{"formula": "CoSbF6", "sg": "R-3", "xc": "ML-r2SCAN+U", "predicted slope of the minimum direct gap vs. ln(V/V0) [eV]": 0.1}
{"formula": "Rb3OCl", "sg": "P6_3/mmc, #194", "xc": "ML-r2SCAN+rVV10", "predicted slope of the minimum direct gap vs. ln(V/V0) [eV]": -1.8}
{"formula": "TmOF", "sg": "Pnma, #62", "xc": "ML-r2SCAN+U", "remark": "4f levels left out", "predicted slope of the minimum direct gap vs. ln(V/V0) [eV]": -5.5}
{"formula": "Sc12H24Zn2CoN6O24", "sg": "P-1, #2", "xc": "ML-r2SCAN+U+rVV10", "predicted slope of the minimum direct gap vs. ln(V/V0) [eV]": 0.9}
{"formula": "Y2InNbO7", "sg": "Imma", "xc": "ML-r2SCAN", "predicted slope of the minimum direct gap vs. ln(V/V0) [eV]": -0.6}
{"formula": "Na14TaAsO12", "sg": "Pmn21", "xc": "ML-r2SCAN", "predicted slope of the minimum direct gap vs. ln(V/V0) [eV]": -3.2}
{"formula": "ordered Sn0.5Ge0.5Te0.5Se0.5", "sg": "Pmn2_1, #31", "xc": "ML-r2SCAN+rVV10", "predicted slope of the minimum direct gap vs. ln(V/V0) [eV]": 3.4}
{"formula": "CrBa2PO6", "sg": "Fm-3m, #225", "xc": "ML-r2SCAN+U", "predicted slope of the minimum direct gap vs. ln(V/V0) [eV]": -3.6}